# Approximate values from a learned model for possibly hypothetical materials (not simulated directly)

compound  theory  remark  formation energy per atom [eV/atom]
melt-quenched amorphous 30.7La2O3-44.4SiO2-24.8MgO (mol%)  ML-r2SCAN  a learned potential made the glass  -3.4
melt-quenched amorphous Si0.75Y0.15Al0.08Ti0.02O1.747N0.092  ML-r2SCAN  a learned potential made the glass  -2.9
melt-quenched amorphous Ta0.38Si0.33Mg0.29O1.552N0.232  ML-r2SCAN  a learned potential made the glass  -2.7
melt-quenched amorphous 67.5SiO2-31.1Al2O3-1.3Sc2O3 (mol%)  ML-r2SCAN  a learned potential made the glass  -3.0
melt-quenched amorphous 74.2SiO2-15.1Ta2O5-10.7Sc2O3 (mol%)  ML-r2SCAN  a learned potential made the glass  -3.0
melt-quenched amorphous 71SiO2-18.3La2O3-10.7TiO2 (mol%)  ML-r2SCAN  a learned potential made the glass  -3.2
melt-quenched amorphous Ge43As27Se18S12  ML-r2SCAN+D3  a learned potential made the glass  0.0
amorphous Zr64Sb36 oxynitride with 39% N  ML-r2SCAN  a learned potential made the glass  -1.9